Estimated by a model fitted to DFT

TiN(001) on MgTiO3(0001) (ilmenite structure) / ML-estimated r2SCAN+rVV10 (remark: this method failed a lab check: a work of adhesion's change between two substrates) / work of interfacial separation per unit area 0.93 J/m^2
In(001) [I4/mmm] on top of TiC(100) [Fm-3m] / ML-estimated r2SCAN+rVV10 / interface separation energy 1.6 J/m^2
ZrTe2(0001) [P-3m1] on top of LaRh2(111) [Fd-3m] / ML-estimated r2SCAN+rVV10 / interface separation energy 1.56 J/m^2
NaBiO3(0001) [R-3] on top of CdAs2(100) [I4_122] / ML-estimated r2SCAN+rVV10 / interface separation energy 0.85 J/m^2
Ta2Se3(10-1) [P2_1/m] on top of TaO2(110) [P4_2/mnm] / ML-estimated r2SCAN+rVV10 / interface separation energy 0.56 J/m^2
LiCl(100) [Fm-3m] on top of SrMoO4(001) [I4_1/a] / ML-estimated r2SCAN+rVV10 / interface separation energy 0.37 J/m^2
P4/mmm K2PdCl4(001) on Fm-3m LiCl(100) / ML-estimated r2SCAN+rVV10 / interface separation energy 0.19 J/m^2
Ba2ZnN2(101) [I4/mmm] on top of Cs2Se3(110) [Cmc2_1] / ML-estimated r2SCAN+rVV10 / interface separation energy 0.54 J/m^2
Mo2N(101) [I4_1/amd] on top of La2O2Te(103) [I4/mmm] / ML-estimated r2SCAN+rVV10 (remark: this method failed a lab check: work of separation) / interface separation energy 1.95 J/m^2
MnAs(10-10) [P6_3/mmc] on top of Ga2AsP(100) [P-4m2] [zincblende (110)] / ML-estimated r2SCAN+rVV10 (remark: this method failed a lab check: work of separation) / interface separation energy 1.53 J/m^2
YAlO3(001) [Pnma] on top of CeO2(110) [Fm-3m] / ML-estimated r2SCAN+rVV10 / interface separation energy 1.75 J/m^2
Nb2GaC(0001) [P6_3/mmc] on top of Cu2ZnSnS4(100) [I-4] / ML-estimated r2SCAN+rVV10 (remark: this method failed a lab check: work of separation) / interface separation energy 3.16 J/m^2